Estimates for ideal, clean interfaces

1. NiAl(110)/brookite-structured TiO₂(110) interface: ML-r2SCAN+rVV10 (remark: this method failed a lab check: a work of adhesion's change between two substrates) interface separation energy 0.84 J m⁻²
2. cubic NbN(100)/ThP(100) junction: ML-r2SCAN+rVV10 work of separation per unit area 1.32 J m⁻²
3. BaAg₂(011)/Ag₂BaGeS₄(110) junction: ML-r2SCAN+rVV10 (remark: this method failed a lab check: work of separation) work of separation per unit area 1.3 J m⁻²
4. MnPt(110)/RbYS₂(0001) junction: ML-r2SCAN+rVV10 (remark: this method failed a lab check: work of separation) work of separation per unit area 0.36 J m⁻²
5. Pa(110)/LiGa(110) junction: ML-r2SCAN+rVV10 work of separation per unit area 2.68 J m⁻²
6. CaGa₂As₂(101̄4)/Li₃N(112̄0) junction: ML-r2SCAN+rVV10 work of separation per unit area 1.43 J m⁻²
7. ZrTe₃(101̄)/BeTe(110) junction: ML-r2SCAN+rVV10 (remark: this method failed a lab check: work of separation) work of separation per unit area 0.41 J m⁻²
8. Fd-3m ZrW2(111) on P63/mmc ZrNi3(0001): ML-r2SCAN+rVV10 work of separation per unit area 5.02 J m⁻²
9. I4/mcm Ta5Si3(101) on Fm-3m Al(111): ML-r2SCAN+rVV10 work of separation per unit area 3.15 J m⁻²
10. NbP(001)/SiO₂(100) [P4₁2₁2] junction: ML-r2SCAN+rVV10 (remark: this method failed a lab check: work of separation) work of separation per unit area 2.94 J m⁻²
11. Ti(0001)/Bi₂O₃(010) interface: ML-r2SCAN+rVV10 (remark: this method failed a lab check: a work of adhesion's change between two substrates) interface separation energy 3.57 J m⁻²
12. CrB₄(100)/CoSi(100) junction: ML-r2SCAN+rVV10 work of separation per unit area 4.02 J m⁻²
13. LaRu₂(100)/LaH₂(110) junction: ML-r2SCAN+rVV10 work of separation per unit area 2.21 J m⁻²
14. SnF₄(001)/SrZn₂P₂(101̄1) junction: ML-r2SCAN+rVV10 work of separation per unit area 0.68 J m⁻²
15. Ti₆O(0001)/TlAgTe(001) junction: ML-r2SCAN+rVV10 (remark: this method failed a lab check: work of separation) work of separation per unit area 2.01 J m⁻²
16. Co₂MnSi(211)/ZrIr₃(100) junction: ML-r2SCAN+rVV10 work of separation per unit area 4.85 J m⁻²
17. MgAg(111)/NbPd₃(112) junction: ML-r2SCAN+rVV10 work of separation per unit area 2.68 J m⁻²
18. Sc₂S₃(001)/4H SiC(101̄0) junction: ML-r2SCAN+rVV10 work of separation per unit area 1.21 J m⁻²
19. Tc(0001)/YScO₃(110) junction: ML-r2SCAN+rVV10 (remark: this method failed a lab check: work of separation) work of separation per unit area 1.6 J m⁻²
20. CuAu(101) on HfO2(−111) (baddeleyite structure): ML-r2SCAN+rVV10 (remark: this method failed a lab check: a work of adhesion's change between two substrates) interface separation energy 0.86 J m⁻²
21. Pm-3m NiAl(111) on F-43m GaAs(111)B: ML-r2SCAN+rVV10 (remark: this method failed a lab check: work of separation) work of separation per unit area 2.61 J m⁻²
22. P63/mmc WS2(0001) on P213 FeSi(100): ML-r2SCAN+rVV10 work of separation per unit area 0.85 J m⁻²
23. Ag(111)/YRh₂(111) junction: ML-r2SCAN+rVV10 work of separation per unit area 2.35 J m⁻²
24. Pt₆Si₅(001)/rhombohedral MoS₂(0001) junction: ML-r2SCAN+rVV10 (remark: this method failed a lab check: work of separation) work of separation per unit area 0.83 J m⁻²
25. TlBr(110)/cubic Pr₂O₃(110) junction: ML-r2SCAN+rVV10 work of separation per unit area 0.87 J m⁻²
26. Pd₂Si(101̄0)/Cs₂GeF₆(111) junction: ML-r2SCAN+rVV10 (remark: this method failed a lab check: work of separation) work of separation per unit area 0.29 J m⁻²
27. BaBiO₃(010)/TiO₂(110) [P4₂/mnm] junction: ML-r2SCAN+rVV10 work of separation per unit area 1.09 J m⁻²
28. Ti₂AlC(0001)/BaCO₃(001) junction: ML-r2SCAN+rVV10 (remark: this method failed a lab check: work of separation) work of separation per unit area 1.04 J m⁻²
29. α-W(111)/Ca(110) junction: ML-r2SCAN+rVV10 work of separation per unit area 2.41 J m⁻²
30. Rh(111)/TcP₃(100) junction: ML-r2SCAN+rVV10 (remark: this method failed a lab check: work of separation) work of separation per unit area 3.68 J m⁻²
31. Pd₄S(110)/YGa₂(0001) junction: ML-r2SCAN+rVV10 work of separation per unit area 3.97 J m⁻²
32. Sc(0001)/YB₆(111) interface: ML-r2SCAN+rVV10 (remark: this method has passed no lab check, and failed one on pairs that react) interface separation energy 3.08 J m⁻²